Surrogate-model predictions

At the surrogate HSE06 level, a single O vacancy and an interstitial Ni atom side by side in alpha-Al2O3 in R-3c shows a E_B (neutral) of 1.32 eV.

According to ML-estimated HSE06, a complex of cadmium at a hafnium site and a P_O substitution in monoclinic HfO2 has an energy lowering upon pairing, Cd_Hf(-1) + P_O(+7) → Cd_Hf–P_O(+6) of 2.59 eV.